Properties predicted by machine learning for possibly hypothetical materials (not first-principles results)

ML-r2SCAN gives BaZn2TcF10 (barium zinc technetium fluoride) (No. 5) a F_vib(100 K) of 45.7 meV/atom.
ML-r2SCAN+rVV10 predicts that RbPaSb2 (rubidium protactinium antimonide) (No. 166) has a F_vib(100 K) of 7.9 meV/atom.
ML-r2SCAN+U gives Ti5FeSnWO16 (No. 3) a F_vib(100 K) of 70.6 meV/atom.
ML-r2SCAN predicts that intermetallic Ti2Ga5 (No. 127) has a F_vib(100 K) of 29.3 meV/atom.